Machine-learning estimates for possibly hypothetical materials:

ML-r2SCAN shifted to the HSE06 gap predicts that Cs2Ga2MgP4 (space group No. 12) has an ideal solar cell efficiency η (thickness L = 0.5 μm, direct absorption) of 18 %.

ML-r2SCAN shifted to the HSE06 gap gives Al2O12P3Y (space group No. 5) an ideal solar cell efficiency η (thickness L = 0.5 μm, direct absorption) of 0 %.

ML-r2SCAN+U shifted to the HSE06 gap predicts that AlCoFeGaO6 (space group No. 6) has an ideal solar cell efficiency η (thickness L = 0.5 μm, direct absorption) of 3 %.

ML-r2SCAN+U shifted to the HSE06 gap predicts that F6K2Os (space group No. 189) has an ideal solar cell efficiency η (thickness L = 0.5 μm, direct absorption) of 1 %.

ML-r2SCAN shifted to the HSE06 gap predicts that BiCrLi3MgO8 (space group No. 4) has an ideal solar cell efficiency η (thickness L = 0.5 μm, direct absorption) of 3 %.

ML-r2SCAN+rVV10 shifted to the HSE06 gap gives Cl6CuPu (space group No. 12) an ideal solar cell efficiency η (thickness L = 0.5 μm, direct absorption) of 10 %.

ML-r2SCAN+rVV10 shifted to the HSE06 gap gives Rb2Cl3 (space group C2/m) an ideal solar cell efficiency η (thickness L = 0.5 μm, direct absorption) of 0 %.

ML-r2SCAN shifted to the HSE06 gap+SOC gives Sr4TaN5 (space group I4) an ideal solar cell efficiency η (thickness L = 0.5 μm, direct absorption) of 17 %.